ML-HSE06 predicts that the (11-20) surface of CuZn4O5 (P3m1) (from the bulk band edges) has an ionization potential of 6.36 eV. ML-HSE06 gives Ga2NdO4Cl(113) surface (#123) (from the bulk band edges) (remark: 4f levels left out) an ionization potential of 7.71 eV. ML-r2SCAN+U gives SrZnSe2O8(2-1-112) surface (#148) (from the bulk band edges) an ionization potential of 8.37 eV. ML-HSE06 gives MgTiB2O6(11-20) surface (#148) (from the bulk band edges) an ionization potential of 9.02 eV. ML-r2SCAN predicts that MgYLaO4(100) surface (#57) (from the bulk band edges) has an ionization potential of 5.28 eV. ML-HSE06 gives the (001) surface of Rb2NpF7 (C2/c) (from the bulk band edges) an ionization potential of 8.53 eV. ML-r2SCAN predicts that the (111) surface of ZnIn2O4 (Fd-3m) (from the bulk band edges) has an ionization potential of 5.63 eV. ML-HSE06 gives Fe2CdI8(110) surface (#12) (from the bulk band edges) an ionization potential of 6.89 eV. ML-r2SCAN+rVV10 predicts that PaO2Br(110) surface (#63) (from the bulk band edges) has an ionization potential of 7.46 eV. ML-HSE06 gives AlAgSe2(11-20) surface (#166) (from the bulk band edges) an ionization potential of 6.21 eV. ML-r2SCAN+rVV10 predicts that Ga9Sb4As2P3(001) surface (#38) (from the bulk band edges) has an ionization potential of 4.64 eV. ML-HSE06 predicts that the (133) surface of Cu6Cl2O3F4 (Fddd) (from the bulk band edges) has an ionization potential of 7.60 eV. ML-HSE06 predicts that IrBaO4I(010) surface (#2) (from the bulk band edges) has an ionization potential of 5.76 eV. ML-r2SCAN gives the (110) surface of NiZrO3 (Cmcm) (from the bulk band edges) an ionization potential of 6.06 eV. ML-r2SCAN+rVV10 predicts that Pt3MnO8(0001) surface (#166) (from the bulk band edges) has an ionization potential of 7.55 eV. ML-r2SCAN gives the (21-34) surface of CaSi4(AsO4)6 (R-3) (from the bulk band edges) an ionization potential of 8.71 eV. ML-HSE06 gives Ga6UPr12O30(010) surface (#2) (from the bulk band edges) (remark: 4f levels left out) an ionization potential of 6.52 eV. ML-HSE06 gives the (001) surface of Rb2CO3 (Pnma) (from the bulk band edges) an ionization potential of 4.45 eV. ML-r2SCAN+rVV10 predicts that Zn3Mg13Ba4Sb18(01-12) surface (#148) (from the bulk band edges) has an ionization potential of 4.21 eV. ML-r2SCAN+rVV10 predicts that Al(OH)2·H2O(110) surface (#26) (from the bulk band edges) has an ionization potential of 6.15 eV. ML-HSE06 gives the (010) surface of GeO2 (P-1) (from the bulk band edges) an ionization potential of 10.00 eV. ML-HSE06 gives SbO3H(100) surface (#43) (from the bulk band edges) an ionization potential of 9.29 eV. ML-r2SCAN gives Al2Ca3P4(310) surface (#15) (from the bulk band edges) an ionization potential of 4.12 eV. ML-r2SCAN gives AuRbON4H(001) surface (#2) (from the bulk band edges) an ionization potential of 4.89 eV. ML-r2SCAN gives the (11-20) surface of CdGaSbSe (P3m1) (from the bulk band edges) an ionization potential of 4.96 eV. ML-r2SCAN+rVV10 predicts that Mg2SrSe4(107) surface (#71) (from the bulk band edges) has an ionization potential of 5.10 eV. ML-HSE06 predicts that SiAs(0001) surface (#166) (from the bulk band edges) has an ionization potential of 4.99 eV. ML-HSE06 predicts that SrSO3(11-2) surface (#11) (from the bulk band edges) has an ionization potential of 7.00 eV. ML-r2SCAN predicts that Bi3ZnK18F38(201) surface (#127) (from the bulk band edges) has an ionization potential of 6.60 eV. ML-HSE06 gives the (101) surface of HgZn2S3 (Cc) (from the bulk band edges) an ionization potential of 6.54 eV. ML-HSE06 gives TaTiN3(001) surface (#12) (from the bulk band edges) an ionization potential of 6.49 eV. ML-r2SCAN gives Ag5YRa2Se6(010) surface (#12) (from the bulk band edges) an ionization potential of 4.64 eV.